Estimates from a network trained on simulations for materials that may not exist (not first-principles results):

With ML-r2SCAN, we obtain for Y$_{3}$Ge$_{5}$/CdZnTe$_{2}$ (001) an interfacial energy γ of -0.25 J/m2.

With ML-r2SCAN, we obtain for RbSr$_{2}$AsI$_{2}$ (P2$_{1}$) a valence-band hole effective mass of 4.6 mₑ.

Calculations on the Pt (100)/hexagonal MoS$_{2}$ (0001) interface with ML-r2SCAN+rVV10 (remark: this method failed a lab check) yield a work of interfacial separation of 1.42 J/m2.

Calculations on ZrNi$_{2}$Ga/ZnS (001) with ML-r2SCAN yield an interfacial energy γ of -0.12 J/m2.

Calculations on a struvite-type KMgAsO$_{4}$·6H$_{2}$O(010) slab (from the bulk band edges) with ML-HSE06 yield an ionization energy of 7.27 eV.

Calculations on Zr$_{7}$GeO$_{16}$ (P2$_{1}$) with ML-r2SCAN yield a static ε$_{r}$ of 23.2.

With ML-r2SCAN+rVV10, we obtain for the MgAl$_{2}$C$_{2}$ (10-11)/Ba$_{3}$SiO$_{5}$ (112) interface (remark: this method failed a lab check) a work of interfacial separation of 0.89 J/m2.

With ML-r2SCAN, we obtain for the titanium cobalt copper carbide Ti$_{8}$Co$_{2}$CuC$_{8}$ (P4/nmm) an intraband plasma frequency of 2.48 eV.

Calculations on HoTeI (Pmmn) with ML-r2SCAN and r2SCAN+rVV10 yield an ε$_{inf}$ of 5.84.

With ML-r2SCAN+rVV10, we obtain for olivine Fe$_{2}$GeS$_{4}$ a static ε$_{r}$ of 12.7.

With ML-r2SCAN+rVV10, we obtain for NSbGe (Pca2$_{1}$) a bulk modulus B of 37.0 GPa.

With ML-r2SCAN, we obtain for Ti$_{2}$Ta$_{3}$Zn$_{3}$ intermetallic (Pmmm) a bulk modulus B of 149 GPa.

With ML-r2SCAN, we obtain for a neutral Y monovacancy in yttrium lanthanum oxide Y$_{3}$La$_{5}$O$_{12}$ (Ia-3d) (Y-rich) an E$_{f}$ of 12.94 eV.

Calculations on SrCaScO$_{3}$Cl (P4/nmm) with ML-r2SCAN+rVV10 yield a G of 45.2 GPa.

Calculations on Ca$_{3}$GaMo$_{3}$Pd intermetallic (Fm-3m) with ML-r2SCAN yield an orientation-averaged linear expansion coefficient α(300 K) of 11.3 ×10⁻⁶ K⁻¹.

With an ML model of a dielectric-dependent hybrid + SOC, we obtain for a KTa$_{0.5}$Nb$_{0.5}$O$_{3}$/CaSnO$_{3}$ heterostructure, strained to BiAlO$_{3}$ (001) (remark: this method failed a lab check) a valence band offset (first layer relative to the second layer) of 0.63 eV.